Values estimated by a neural network

| compound | functional | remark | conduction-band edge of the second layer above that of the first layer [eV] |
|---|---|---|---|
| junction between SrHf$_{0.5}$Ti$_{0.5}$O$_3$ and SrTiO$_3$ on BaTiO$_3$(001) | an ML model of a dielectric-dependent hybrid+SOC | this method failed a lab check | -0.8 |
| junction between PbTiO$_3$ and K$_{0.5}$Na$_{0.5}$NbO$_3$ on YScO$_3$(001) | an ML model of a dielectric-dependent hybrid+SOC | this method failed a lab check | -0.4 |
| junction between SrGeO$_3$ and K$_{0.5}$Na$_{0.5}$SbO$_3$ on Sr$_{0.5}$Pb$_{0.5}$TiO$_3$(001) | an ML model of a dielectric-dependent hybrid+SOC | this method failed a lab check | -0.5 |
| junction between β-AlIn$_{0.5}$Ga$_{0.5}$O$_3$ and β-Al$_{1.25}$In$_{0.25}$Ga$_{0.5}$O$_3$ on β-Al$_{0.25}$In$_{0.5}$Ga$_{1.25}$O$_3$(010) | an ML model of a dielectric-dependent hybrid+SOC | this method failed a lab check | 0.6 |
| junction between β-AlGaO$_3$ and β-In$_{0.5}$Ga$_{1.5}$O$_3$ on β-Ga$_2$O$_3$(010) | an ML model of a dielectric-dependent hybrid+SOC | this method failed a lab check | -1.6 |
| SrTiO3/AgTaO3 on SrHfO3(001) | an ML model of a dielectric-dependent hybrid+SOC | this method failed a lab check | 0.2 |
| junction between β-Al$_{0.5}$Ga$_{1.5}$O$_3$ and β-Al$_{0.75}$In$_{0.25}$GaO$_3$ on β-Al$_{0.25}$In$_{0.5}$Ga$_{1.25}$O$_3$($\bar{2}$01) | an ML model of a dielectric-dependent hybrid+SOC | this method failed a lab check | 0.2 |
| junction between β-Al$_{1.25}$Ga$_{0.75}$O$_3$ and β-In$_{0.5}$Ga$_{1.5}$O$_3$ on β-Ga$_2$O$_3$(010) | an ML model of a dielectric-dependent hybrid+SOC | this method failed a lab check | -1.8 |
| junction between NaNb$_{0.5}$Sb$_{0.5}$O$_3$ and SrZr$_{0.25}$Sn$_{0.75}$O$_3$ on LaYO$_3$(001) | an ML model of a dielectric-dependent hybrid+SOC | this method failed a lab check | 1.0 |
| junction between LaGa$_{0.25}$Y$_{0.75}$O$_3$ and PbHf$_{0.75}$Ti$_{0.25}$O$_3$ on KTaO$_3$(001) | an ML model of a dielectric-dependent hybrid+SOC | this method failed a lab check | -2.6 |
| junction between Ba$_{0.5}$Sr$_{0.5}$HfO$_3$ and CaHfO$_3$ on PbSnO$_3$(001) | an ML model of a dielectric-dependent hybrid+SOC | this method failed a lab check | 0.7 |
| junction between KTa$_{0.5}$Nb$_{0.5}$O$_3$ and PbTiO$_3$ on KTa$_{0.25}$Nb$_{0.75}$O$_3$(001) | an ML model of a dielectric-dependent hybrid+SOC | this method failed a lab check | 0.2 |
| junction between KNbO$_3$ and SrZr$_{0.25}$Ti$_{0.75}$O$_3$ on LaInO$_3$(001) | an ML model of a dielectric-dependent hybrid+SOC | this method failed a lab check | 0.7 |
| AgNbO3/AgTaO3 on KTaO3(001) | an ML model of a dielectric-dependent hybrid+SOC | this method failed a lab check | 0.8 |
| β-Al1.25In0.25Ga0.5O3/β-Al1.5In0.5O3 on β-Al0.75Ga1.25O3(−201) | an ML model of a dielectric-dependent hybrid+SOC | this method failed a lab check | 0.2 |
| BaSnO3/Sr0.5Pb0.5HfO3 on BaSn0.5Ge0.5O3(001) | an ML model of a dielectric-dependent hybrid+SOC | this method failed a lab check | 2.1 |